| crystal | symmetry | theory | result |
|---|---|---|---|
| BaSr3Cd4As4F4 | P4mm | ML-r²SCAN | electronic permittivity by r2SCAN 7.1 |
| Hf2Ti6Bi6O25 | R-3 | ML-r2SCANh | electronic permittivity 6.0 |
| CaGa3O5(OH) | Pna21 | ML-HSE | electronic permittivity 3.2 |
| K2NiH4 | I4/mmm | ML-r²SCAN | electronic permittivity 3.2 |
| Bi2CdGeO6 | P-3m1 | ML-r²SCAN | electronic permittivity 5.7 |
| Fe2ScP3O12 | P6_3/m | ML-r2SCAN+U and HSE06 | electronic permittivity 3.2 |
| LiTaN2 | R-3m | ML-HSE | electronic permittivity 7.8 |
| Na8TiP4 | Fd-3m | ML-HSE | electronic permittivity 5.4 |
| C6H8FeN4O3 | P-1 | ML-HSE | electronic permittivity 2.9 |
| BeO | Pca2_1 | ML-HSE | electronic permittivity 2.9 |
| K2CeAg2S4 | R-3m | ML-r2SCAN and r2SCAN+rVV10 | electronic permittivity 6.1 |
| K3InC12O12F18 | P21 | ML-HSE | electronic permittivity 2.0 |